Machine-learning estimates, not calculations

monoclinic HfO<sub>2</sub> [No. 14], N-vacancy pair (N<sub>O</sub>–Vac<sub>O</sub>) by ML-HSE (remark: shallow levels aren't counted) => (0/-) thermodynamic transition level above the valence band edge 4.38 eV
4H-SiC, Ag-Ag pair (Ag<sub>Si</sub>–Ag<sub>Si</sub>) by ML-estimated HSE (remark: shallow levels aren't counted) => (+/0) thermodynamic transition level above the valence band edge 0.12 eV
hafnium zirconium oxide (HfZrO<sub>4</sub>) [No. 7], C-Cd pair (C<sub>Hf</sub>–Cd<sub>Zr</sub>), ordered alloy by estimated HSE (remark: shallow levels aren't counted) => (4-/6-) thermodynamic transition level above the valence band edge 5.28 eV
bixbyite In<sub>2</sub>O<sub>3</sub> [No. 206], Ca-Sn pair (Ca<sub>In</sub>–Sn<sub>In</sub>) by estimated HSE (remark: shallow levels aren't counted) => (+/0) thermodynamic transition level above the valence band edge 0.36 eV
monoclinic Ga<sub>2</sub>O<sub>3</sub>, W-O pair (W<sub>Ga</sub>–O<sub>i</sub>) by estimated HSE (remark: shallow levels aren't counted) => (0/-) thermodynamic transition level above the valence band edge 3.37 eV
monoclinic ZrO<sub>2</sub> [No. 14], Be-Te pair (Be<sub>Zr</sub>–Te<sub>O</sub>) by surrogate HSE (remark: shallow levels aren't counted) => (4+/2+) thermodynamic transition level above the valence band edge 1.33 eV
C [No. 227], Mg-Co pair (Mg<sub>C</sub>–Co<sub>i</sub>) by ML-predicted HSE (remark: shallow levels aren't counted) => (+/0) thermodynamic transition level above the valence band edge 1.6 eV